Machine-learning estimates, not calculations

Si on Ge's site next to Zn on Ge's site in diamond-cubic Ge (space group Fd-3m) was studied in ML-predicted HSE, where its pair binding energy (Si_Ge× + Zn_Ge′′ -> (Si_Ge-Zn_Ge)′′, energy cost of separating the pair) equals -0.05 eV.